Surrogate-model predictions for known or invented materials (not first-principles results).

- ordered Ba2.5Sr0.5MgAl8 [P-3m1, trigonal], neutral Ba vacancy defect, Ba-rich limit: ML-DFT-r2SCAN change in total magnetic moment 0.00 Bohr magnetons
- zinc ruthenium boride Zn2Ru2B [Immm, orthorhombic]: ML-DFT-r2SCAN predicted band-gap energy (incl. SOC) 0.00 eV
- barium silver silicide Ba2AgSi3 [Fmmm, orthorhombic]: ML-DFT-r2SCAN density of states at the Fermi level 0.145 per eV per atom
- rubidium scandium protactinium telluride Rb3ScPa2Te6 [C2/m, monoclinic]: ML-r²SCAN+rVV10 bandwidth of hyperbolic dispersion 0.012 eV
- silver zinc gallium telluride AgZn2GaTe4 [I-4, tetragonal]: ML-HSE06+D3 magnetic moment 0.000 μB/atom
- RhIn4Nb5 [P4/mmm]: ML-DFT-r2SCAN ρ × λ (best axis) 10.8 ×10⁻¹⁶ Ω m²
- Sm3Al2BiTe9 [R3m]: ML-r²SCAN+rVV10 DOS effective mass md* of the conduction band 1.58 m₀
- cesium strontium niobium oxide Cs2SrNb2O7 [I41/acd, tetragonal]: ML-DFT-r2SCAN DOS effective mass md* of the conduction band 1.25 m₀